Estimates, from a fitted model

# ML-estimated maximum zone-centre phonon frequency [wavenumbers]; ML-estimated volume per atom [Å³ per atom]; ML-estimated thermal conductivity λ [W/(m K)]; ML-estimated Debye temperature [kelvins]
Ag3TeS3Cl | 370 24 0.275 150
C6S2Br4 | 1500 21 2.33 160
GdC6 | 1600 10.5 28.1 480
Er5Sn2Sb2 | 180 27 7.8 220
SnCr2O8 | 1000 14.5 4.48 320
NaCr4BiO14 | 1000 14.8 1.46 290
Li1.6Mn3Ni1.4O8 | 670 9.6 3.69 540
KGaS2 | 390 25 2.77 250
CeAuBi1.97Sb0.03 | 130 27 9.8 160
MnO10SrTi4 | 820 11.7 2.09 540
CdCl2O6 | 1100 15.2 1.65 230
Fe3Nd4YO12 | 660 12.4 3.40 450
Tl3YB4O12 | 1300 11.6 2.68 360
K2GeCl6 | 350 26 1.02 190
BaH2Au2SeO8 | 1600 14.6 1.53 200
Na3CuAsS4 | 400 21 0.98 270
MgSeS3 | 450 22 1.84 280
SnFeBiBa0.04Sr0.96O6 | 690 13.1 2.42 410
Cl3CoK | 310 24 1.18 210
HgLi6Cl8 | 300 19.4 0.90 250
MnRbCs2N6F6 | 1400 19.0 0.76 180
Ca3Sr5Si2C6O24 | 1500 12.5 1.18 450
PbK2F6 | 520 15.8 1.67 210
Cu3AlC2 | 790 11.2 12.7 390